Estimated by a model fitted to DFT

P-62m TaN(10-11) on Pbcn Rh2O3(100) by ML-predicted r2SCAN+rVV10 (remark: this method failed a lab check: work of separation) -> work of separation 3.73 J/m²
Pd2Ge(10-10) on a trigonal SiO2(10-11) substrate by ML-predicted r2SCAN+rVV10 (remark: this method failed a lab check: work of separation) -> work of separation 1.78 J/m²
TbHg(110) on a ScSe(100) substrate by ML-predicted r2SCAN+rVV10 -> work of separation 1.27 J/m²
LuIr2(111) on a GeS(100) substrate by ML-predicted r2SCAN+rVV10 (remark: this method failed a lab check: work of separation) -> work of separation 2.09 J/m²
YSb(100) on an IrF3(10-11) substrate by ML-predicted r2SCAN+rVV10 (remark: this method failed a lab check: work of separation) -> work of separation 2.98 J/m²
Pnma Nb2C(100) on P212121 Ag2SiO3(010) by ML-predicted r2SCAN+rVV10 (remark: this method failed a lab check: work of separation) -> work of separation 3.16 J/m²
hexagonal CdS(0001)A on a CaCd2P2(0001) substrate by ML-predicted r2SCAN+rVV10 -> work of separation 0.74 J/m²
cubic TaN(100) on a ferroelectric orthorhombic HfO2(100) substrate by ML-predicted r2SCAN+rVV10 (remark: this method failed a lab check: work of separation) -> work of separation 2.33 J/m²